Compound; Symmetry; System; Method; Remark; Result
orthorhombic Nd3SbO7; Cmcm; (011) slab; ML-r²SCAN+rVV10; 4f levels left out; ionization potential 5.94 eV
Sr2RhTaO6; I4/m; Rh on Sr's site; ML-r²SCAN with HSE06 band edges; further charges may be stable; ε(0/-1) − E_v 2.26 eV
Ba3P14(010) [P21/c]/K2PtS2(001) [Immm] junction; -; -; ML-r²SCAN+rVV10; this method failed a lab check; work of interfacial separation 0.29 J/m^2
orthorhombic BaPb2S3; Immm; -; ML-r²SCAN+rVV10; without LO-TO splitting; highest Γ-point phonon frequency 226 cm^-1
monolayer α-In2Se3 (octahedral In down) in contact with Co(0001); -; -; ML-r²SCAN+rVV10 with HSE06 band edges; this method failed a lab check; electron injection barrier -0.31 eV
Zn2HgPb9S4O8; P-1; La on Hg's site; ML-DD-RSH-CAM; further charges may be stable; ε(0/-1) − E_v 2.32 eV
orthorhombic Ti5VCrBi; Pmm2; (001) slab; ML-DFT-PBEsol; -; vacuum work function 3.71 eV
Zr2Ga/c-BN(110) Schottky junction; -; -; ML-r²SCAN with HSE06 band edges; this method failed a lab check; electron injection barrier 3.21 eV